Estimates for ideal, clean interfaces

compound; theory; work of separation [J/m²]
NiSi₂(110) on an YB₂(10-11) substrate; ML-r2SCAN+rVV10; 2.52
I-42d CuAlTe2(001) on I-42d AgGaSe2(101); ML-r2SCAN+rVV10; 0.75
YPt₃(100) on a Mg(0001) substrate; ML-r2SCAN+rVV10; 4.14
tetragonal PbTiO₃(100) on a TeO₂(100) substrate; ML-r2SCAN+rVV10; 1.12